Q: What does ML-HSE06 give for orthorhombic MgO$_{4}$Y$_{2}$ in Pbam?
A: The predicted E$_{gap}$ with SO coupling is 5.25 eV.